Machine-learning estimates, not calculations

| crystal | theory | remark | work of separation (WoS) [J m-2] |
|---|---|---|---|
| CaAgP(10-10) [P-62m] covered by ZrTe<sub>5</sub>(010) [Cmcm] | surrogate r2SCAN+rVV10 | this method failed a lab check: work of separation | 0.83 |
| BaPd(010) [Cmcm] covered by YZn(110) [Pm-3m] | surrogate r2SCAN+rVV10 | - | 1.25 |
| Pnma BiCuS2(001) on R-3m RbHoS2(10-14) | surrogate r2SCAN+rVV10 | - | 0.52 |
| ScSi(010) [Cmcm] covered by Y<sub>3</sub>Ge<sub>5</sub>(010) [Fdd2] | surrogate r2SCAN+rVV10 | - | 1.61 |
| SrF<sub>2</sub>(110) [Fm-3m] covered by ScVO<sub>4</sub>(101) [I4<sub>1</sub>/amd] | surrogate r2SCAN+rVV10 | - | 0.95 |
| In<sub>2</sub>Si<sub>2</sub>O<sub>7</sub>(010) [C2/m] covered by FePd(101) [P4/mmm] | surrogate r2SCAN+rVV10 | this method failed a lab check: work of separation | 1.69 |
| P42/mnm GeO2(101) on P42/mnm MgF2(101) | surrogate r2SCAN+rVV10 | - | 1.89 |
| Pd<sub>2</sub>B(101) [Pnnm] covered by TiTc(111) [Pm-3m] | surrogate r2SCAN+rVV10 | - | 4.44 |
| CuInS<sub>2</sub>(101) [I-42d] covered by HfO<sub>2</sub>(10-1) [P2<sub>1</sub>/c] | surrogate r2SCAN+rVV10 | - | 1.16 |
| LuN(100) [Fm-3m] covered by MgAg(111) [Pm-3m] | surrogate r2SCAN+rVV10 | this method failed a lab check: work of separation | 1.38 |
| BaF<sub>2</sub>(111) [Fm-3m] covered by CaWO<sub>4</sub>(001) [I4<sub>1</sub>/a] | surrogate r2SCAN+rVV10 | - | 0.62 |
| PdSe(001) [P4<sub>2</sub>/mbc] covered by AgAlS<sub>2</sub>(101) [I-42d] | surrogate r2SCAN+rVV10 | - | 0.89 |